| Compound | Space group | System | Theory | Remark | Result |
|---|---|---|---|---|---|
| amorphous GeSbSe (atomic ratio Ge:Sb:Se = 16:7:77) | - | - | ML-r2SCAN with HSE06's shift | a learned potential made the glass; this method failed a lab check | estimated Tauc optical gap 1.62 eV |
| WCr6Al | Fm-3m | - | ML-DFT (r2SCAN) | - | elastic shear modulus 120 GPa |
| TbFeB$_{4}$ | Pbam | - | ML-DFT (r2SCAN) | - | bulk modulus B 202 GPa |
| Mg$_{3}$BeTe$_{4}$(230) slab | Pmn2$_{1}$ | - | ML-DFT (r2SCAN) | - | surface energy σ 0.33 J/m² |
| ordered ScHf$_{0.5}$Zr$_{0.5}$ | Pmm2 | - | ML-DFT (r2SCAN) | without LO-TO splitting | highest phonon wavenumber at q = 0 (without LO–TO splitting) 204 1/cm |
| ordered Ga$_{0.25}$Al$_{0.75}$Sb | I$\bar{4}$2m | temperature: 300 | ML-r2SCAN+rVV10 | - | Tr(κ$_{L}$)/3 of the isotopically pure material at 300 K (BTE, r2SCAN functional) 43 W/mK |
| Li$_{3}$AgAu(100) slab | P2$_{1}$/m | - | ML-RPBE | - | DFT (RPBE) adsorption energy for H* -0.17 eV |
| Zr$_{6}$Ta$_{3}$Si$_{5}$Ge$_{3}$ | P$\bar{6}$2m | - | ML-DFT (r2SCAN) | - | ω$_{p}$ 2.62 eV |
| RuSi (110) [P2$_{1}$3]/MoTe$_{2}$ (0001) [P6$_{3}$/mmc] interface | - | - | ML-r2SCAN+rVV10 | this method failed a lab check | interfacial work of separation 0.86 J/m² |
| Zr$_{2}$Ge | P$\bar{6}$2m | migration of the Zr vacancy, path: the easiest | ML-r2SCAN on a learned potential's paths | - | E$_{m}$ 1.35 eV |
| film of Au (111) [Fm$\bar{3}$m] on Au$_{2}$O$_{3}$ (110) [Fdd2] | - | - | ML-r2SCAN+rVV10 with HSE06 band edges | this method failed a lab check | Schottky barrier to the conduction band 1.46 eV |
| Ca$_{2}$WSe$_{4}$ | P1 | T = 300 K | ML-DFT (r2SCAN) | - | isotopically pure κ$_{ph}$ 1.42 W/mK |
| interface of In$_{0.1875}$Ga$_{0.8125}$As$_{0.1875}$Sb$_{0.8125}$ with Al$_{0.1875}$Ga$_{0.8125}$Sb, pseudomorphic on AlSb(001) | - | - | ML-HSE06 with spin–orbit coupling | this method failed a lab check | conduction band discontinuity ΔE$_{c}$ (positive if higher in the second layer) 0.41 eV |
| amorphous Al$_{37.4}$Mg$_{3.3}$O$_{59.3}$ | - | - | ML-r2SCAN+rVV10 | a learned potential made the glass | formation energy -3.21 eV atom⁻¹ |
| CuAu(101) on LaOBr(001) (matlockite structure) | - | - | ML-r2SCAN+rVV10 with HSE06 band edges | - | Schottky barrier to the conduction band 1.77 eV |
| ScAlTiO5 | Pbam | (201) surface | ML-DFT (r2SCAN) | - | surface energy σ 1.19 J/m² |
| Ti$_{5}$HfFe$_{6}$ | Cmmm | - | ML-DFT (r2SCAN) | - | ω$_{p}$ 3.86 eV |
| ZrSn2 | Cmcm | (130) surface | ML-DFT (r2SCAN) | - | workfunction 4.21 eV |
| K$_{2}$Pb(OH)$_{6}$ | R$\bar{3}$ | - | ML-DFT (r2SCAN) | - | estimated bandgap energy 2.82 eV |
| Ga4CO4 | Cmc21 | neutral O vacancy, O-rich | ML-DFT (r2SCAN) | - | E$_{form}$ 4.33 eV |
| interface of PbSnO$_{3}$ with BaZrO$_{3}$, pseudomorphic on PbSnO$_{3}$(001) | - | - | an ML model of a dielectric-dependent hybrid with spin–orbit coupling | this method failed a lab check | conduction band discontinuity ΔE$_{c}$ (positive if higher in the second layer) 1.41 eV |
| amorphous SnSeS (atomic ratio Sn:Se:S = 31:35:34) | - | - | ML-r2SCAN with HSE06's shift | a learned potential made the glass; this method failed a lab check | estimated Tauc optical gap 1.19 eV |
| amorphous SiO2/HfO2 with an oxide layer of 75% Pm and 25% In | - | - | ML-DFT (r2SCAN) | a learned potential made the glass; this method failed a lab check; the HfO2 is largely crystalline | gate threshold voltage shift -0.462 V |
| TaRu$_{2}$SiC(001) slab | Cmcm | - | ML-DFT (r2SCAN) | - | workfunction 4.30 eV |